SrAcFeTaO6 (space group P-1) | ML-r²SCAN+U | formation enthalpy: -3.17 eV atom⁻¹